Estimates, from a fitted model

compound | ML-estimated band gap [electronvolts]
Ba7B2.4Si0.6O9F5, 5.20
TbCuDyS3, 1.87
Ti0.05Zr0.95O2, 4.66
Ag2S0.97Se0.03, 1.06
WBi3Cs4Se8, 1.06
Cd2.9Hg0.1P2, 0.66
SrSF, 2.77
Mg0.874Sr0.046Fe2O4, 1.90
TiO5, 2.73
Ga0.3In0.7P, 1.71
Cd6Cs2Se7, 1.98
MgSr2NSb, 1.06
RbNa1.92K0.08AsS4, 3.01
ZnTmCsS3, 3.33
TeH6C4SCl10, 3.08
Ga2CuS3.46Te0.04, 2.37
HgAg2GeS4, 1.82
MnY2CaO5, 3.14
YKTe2, 2.44
Sc0.1In0.9I3, 2.28
Al0.25B0.75P, 2.07
K3Sm(SbS4)2, 2.08
Gd0.12La2.88Al0.5SiTe7, 1.01
Na2Be3Si2Se8, 3.36